A fitted model's guesses

With ML-r2SCAN+rVV10, we obtain for amorphous Ni61Sc30Al9 oxynitride with 9% N (remark: a learned potential made the glass) an energy of formation from the elements of -2.3 eV/atom.
Calculations on amorphous zirconium-titanium-nickel alloy (64 at.% Zr, 21 at.% Ti and 15 at.% Ni) with ML-r2SCAN (remark: a learned potential made the glass) yield an energy of formation from the elements of 0.0 eV/atom.
Calculations on amorphous gallium-silicon-tellurium-selenium (19 at.% Ga, 21 at.% Si, 37 at.% Te and 23 at.% Se) with ML-r2SCAN+rVV10 (remark: a learned potential made the glass) yield an energy of formation from the elements of -0.2 eV/atom.
With ML-r2SCAN+rVV10, we obtain for amorphous Al60Mg24B16 oxynitride with 47% N (remark: a learned potential made the glass) an energy of formation from the elements of -2.1 eV/atom.
With ML-r2SCAN+rVV10, we obtain for a-Ta-Ti-O (cation ratio Ta:Ti = 66:34) (remark: a learned potential made the glass) an energy of formation from the elements of -3.1 eV/atom.
Calculations on amorphous indium-tin-arsenic-selenium (21 at.% In, 15 at.% Sn, 12 at.% As and 52 at.% Se) with ML-r2SCAN+rVV10 (remark: a learned potential made the glass) yield an energy of formation from the elements of -0.4 eV/atom.
Calculations on amorphous Zn66Mo28In6 oxide with ML-r2SCAN+rVV10 (remark: a learned potential made the glass) yield an energy of formation from the elements of -1.9 eV/atom.
With ML-r2SCAN+rVV10, we obtain for a-Si30.4B5.8Zn2.7O38.4N22.6 (remark: a learned potential made the glass) an energy of formation from the elements of -2.1 eV/atom.
Calculations on a-Si-Al-Ge-O (cation ratio Si:Al:Ge = 65:18:17) with ML-r2SCAN+rVV10 (remark: a learned potential made the glass) yield an energy of formation from the elements of -2.8 eV/atom.
Calculations on amorphous Ta51Ca33Al16 oxide with ML-r2SCAN+rVV10 (remark: a learned potential made the glass) yield an energy of formation from the elements of -3.2 eV/atom.
Calculations on amorphous P16Te84 with ML-r2SCAN+rVV10 (remark: a learned potential made the glass) yield an energy of formation from the elements of 0.2 eV/atom.
With ML-r2SCAN+rVV10, we obtain for amorphous Ge/Al-doped SiO2 (5 cation % Ge and 3 cation % Al) (remark: a learned potential made the glass) an energy of formation from the elements of -2.9 eV/atom.
Calculations on amorphous germanium-arsenic-selenium (26 at.% Ge, 23 at.% As and 51 at.% Se) with ML-r2SCAN+rVV10 (remark: a learned potential made the glass) yield an energy of formation from the elements of -0.1 eV/atom.
With ML-r2SCAN, we obtain for amorphous Cu33Si25Ti32Al10 (remark: a learned potential made the glass) an energy of formation from the elements of -0.3 eV/atom.
With ML-r2SCAN, we obtain for amorphous N73Ti15B12 (remark: a learned potential made the glass) an energy of formation from the elements of -0.9 eV/atom.
Calculations on amorphous Al45B36S19 oxide with ML-r2SCAN+rVV10 (remark: a learned potential made the glass) yield an energy of formation from the elements of -2.7 eV/atom.
With ML-r2SCAN+rVV10, we obtain for a-Al-Ta-O (cation ratio Al:Ta = 62:38) (remark: a learned potential made the glass) an energy of formation from the elements of -3.1 eV/atom.
With ML-r2SCAN+rVV10, we obtain for a-C:H (25 at.% H, mass density 2.129 g cm⁻³) (remark: a learned potential made the glass) an energy of formation from the elements of 0.3 eV/atom.
Calculations on amorphous cobalt-zirconium-boron-tellurium (50 at.% Co, 18 at.% Zr, 24 at.% B and 8 at.% Te) with ML-r2SCAN (remark: a learned potential made the glass) yield an energy of formation from the elements of -0.2 eV/atom.
With ML-r2SCAN+rVV10, we obtain for amorphous Si63K20Mg17 oxide (remark: a learned potential made the glass) an energy of formation from the elements of -2.9 eV/atom.
Calculations on amorphous Ca-doped Al2O3 (15 cation % Ca) with ML-r2SCAN+rVV10 (remark: a learned potential made the glass) yield an energy of formation from the elements of -3.3 eV/atom.
Calculations on amorphous germanium-antimony-tellurium-selenium (20 at.% Ge, 10 at.% Sb, 22 at.% Te and 48 at.% Se) with ML-r2SCAN+rVV10 (remark: a learned potential made the glass) yield an energy of formation from the elements of -0.1 eV/atom.
Calculations on a-La-Zr-Hf-Al-O (cation ratio La:Zr:Hf:Al = 38:30:19:13) with ML-r2SCAN+rVV10 (remark: a learned potential made the glass) yield an energy of formation from the elements of -3.7 eV/atom.
Calculations on a-Y31.1Al16O17.5N35.4 with ML-r2SCAN+rVV10 (remark: a learned potential made the glass) yield an energy of formation from the elements of -2.2 eV/atom.
Calculations on a-Ta-Zn-Ge-O (cation ratio Ta:Zn:Ge = 60:31:9) with ML-r2SCAN+rVV10 (remark: a learned potential made the glass) yield an energy of formation from the elements of -2.6 eV/atom.
Calculations on amorphous In61Nb14Al14Sn11 oxide with ML-r2SCAN+rVV10 (remark: a learned potential made the glass) yield an energy of formation from the elements of -2.2 eV/atom.
With ML-r2SCAN+rVV10, we obtain for a-Al-Ba-O (cation ratio Al:Ba = 54:46) (remark: a learned potential made the glass) an energy of formation from the elements of -3.2 eV/atom.
With ML-r2SCAN, we obtain for amorphous iron-cobalt-boron alloy (56 at.% Fe, 26 at.% Co and 18 at.% B) (remark: a learned potential made the glass) an energy of formation from the elements of 0.0 eV/atom.
Calculations on a-SiB0.351 (mass density 2.565 g cm⁻³) with ML-r2SCAN+rVV10 (remark: a learned potential made the glass) yield an energy of formation from the elements of 0.3 eV/atom.
Calculations on amorphous In40Te32Se28 with ML-r2SCAN+rVV10 (remark: a learned potential made the glass) yield an energy of formation from the elements of -0.4 eV/atom.
With ML-r2SCAN+rVV10, we obtain for amorphous Si58B35Mg7 oxide (remark: a learned potential made the glass) an energy of formation from the elements of -2.8 eV/atom.
With ML-r2SCAN, we obtain for amorphous niobium-boron-phosphorus alloy (79 at.% Nb, 12 at.% B and 9 at.% P) (remark: a learned potential made the glass) an energy of formation from the elements of -0.2 eV/atom.